ML-r²SCAN+rVV10 predicts that I41/a CaZnF4 (001) on Fm-3m SnTe (110) (remark: this method failed a lab check) has a work of interfacial separation of 0.31 J/m2. ML-r²SCAN+rVV10 gives P4/nmm SrTiN2(001) on R-3m RbLaSe2(0001) (remark: this method failed a lab check) a work of interfacial separation of 0.28 J/m2.